A fitted model's guesses for known or invented materials (not first-principles results):

ML-r2SCAN run on orthorhombic In11Ni6Pr5 [Cmmm], (010) slab finished: work function = 3.6 eV
ML-HSE06 run on trigonal SnTlLiF6 [P312] finished: estimated Eg = 5.5 eV
ML-HSE06 run on monoclinic Zn3Te2Se [Cc], Ni-on-Zn substitution (remark: further charges may be stable) finished: (-1/0) thermodynamic transition level above the valence band edge = 1.2 eV
ML-r²SCAN+rVV10 with HSE06 band edges run on Rh(001)/BaO(001) interface finished: electron barrier height = 1.4 eV